Approximate values from a learned model for materials that may not exist (not first-principles results).

V2GePtF12 (R-3), (11-20) surface, from the bulk band edges by ML-HSE → ionization potential (IP) 8.2 eV
amorphous Al2O3 covered by Ba3Au, with 7 O/nm² at the interface by ML-r²SCAN (remark: a learned potential made the glass; this method failed a lab check) → effective work function of the metal on the dielectric 3.4 eV
Gd2ScCsO6 (R-3) by ML-r2SCAN+U → modulus of elasticity in shear 30 GPa
IrNiSi (Pnma), (101) surface by an ML model of the study of adsorption in HSE06 (starting from r2SCAN's structures) → H adsorption energy (HSE06) -0.7 eV